Surrogate-model predictions

estimated r2SCAN+rVV10 run on Pnma PtSi(011) on P63/mmc Pt2B(10-10) finished: work of separation per unit area = 2.7 J/m2
estimated r2SCAN+rVV10 run on rhombohedral cesium dichloroiodide (01-12) with a tetragonal zinc germanium phosphide (101) overlayer finished: work of separation per unit area = 0.4 J/m2
estimated r2SCAN+rVV10 run on cubic TiRe(100) with a cubic yttrium dihydride (110) overlayer finished: work of separation per unit area = 3 J/m2
estimated r2SCAN+rVV10 run on monoclinic Nb6C5(11-1) with an orthorhombic Ir2Si(001) overlayer finished: work of separation per unit area = 4.5 J/m2
estimated r2SCAN+rVV10 run on monoclinic SrBi2O4(100) with a hexagonal Ti2GaC(10-10) overlayer (remark: this method failed a lab check: work of separation) finished: work of separation per unit area = 0.8 J/m2
estimated r2SCAN+rVV10 run on cubic niobium carbide (100) with a trigonal platinum diselenide (0001) overlayer finished: work of separation per unit area = 0.9 J/m2
estimated r2SCAN+rVV10 run on P63/mmc WSe2(0001) on R-3m RbErO2(10-14) finished: work of separation per unit area = 0.4 J/m2
estimated r2SCAN+rVV10 run on hexagonal scandium diboride (10-11) with a cubic Cu3Au(110) overlayer finished: work of separation per unit area = 3.4 J/m2
estimated r2SCAN+rVV10 run on orthorhombic dicobalt silicide (100) with an orthorhombic Nb2B3(010) overlayer finished: work of separation per unit area = 5.7 J/m2
estimated r2SCAN+rVV10 run on tetragonal cadmium tin phosphide (110) with a cubic magnesium stannide (110) overlayer finished: work of separation per unit area = 1.2 J/m2
estimated r2SCAN+rVV10 run on P6/mmm YCu5(10-10) on I4/mcm Fe2B(101) finished: work of separation per unit area = 3 J/m2
estimated r2SCAN+rVV10 run on trigonal CaCd2P2(0001) with a trigonal Ag2BaS2(0001) overlayer finished: work of separation per unit area = 1.3 J/m2
estimated r2SCAN+rVV10 run on cubic TbZn(110) with a hexagonal pentatitanium trisilicide (10-10) overlayer finished: work of separation per unit area = 3.1 J/m2
estimated r2SCAN+rVV10 run on cubic silver bromide (110) with a cubic lanthanum monosulfide (100) overlayer (remark: this method failed a lab check: work of separation) finished: work of separation per unit area = 1.1 J/m2
estimated r2SCAN+rVV10 run on tetragonal tin dioxide (110) with a hexagonal niobium gallium carbide (10-10) overlayer (remark: this method failed a lab check: work of separation) finished: work of separation per unit area = 2 J/m2
estimated r2SCAN+rVV10 run on cubic gold(100) with a cubic Co2FeSi(110) overlayer finished: work of separation per unit area = 3 J/m2
estimated r2SCAN+rVV10 run on cubic cadmium fluoride (110) with a tetragonal Y2BiO2(001) overlayer (remark: this method failed a lab check: work of separation) finished: work of separation per unit area = 2.6 J/m2
estimated r2SCAN+rVV10 run on monoclinic tantalum triselenide (10-1) with a cubic neodymium hexaboride (111) overlayer finished: work of separation per unit area = 0.5 J/m2
estimated r2SCAN+rVV10 run on Cmcm YGe(001) on I4/mcm Pt3Ge(112) finished: work of separation per unit area = 3.4 J/m2
estimated r2SCAN+rVV10 run on orthorhombic PtGeSe(100) with a tetragonal tin monoxide (001) overlayer finished: work of separation per unit area = 0.6 J/m2
estimated r2SCAN+rVV10 run on cubic PrPt2(110) with a cubic YMg(100) overlayer finished: work of separation per unit area = 3.5 J/m2
estimated r2SCAN+rVV10 run on P42/mnm RuO2(110) on Fm-3m PtSn2(110) finished: work of separation per unit area = 1.6 J/m2
estimated r2SCAN+rVV10 run on hexagonal cadmium sulfide (10-10) with a cubic calcium sulfide (100) overlayer finished: work of separation per unit area = 0.5 J/m2
estimated r2SCAN+rVV10 run on Pm-3m LaZn(110) on Pm-3m TiRe(110) finished: work of separation per unit area = 3.2 J/m2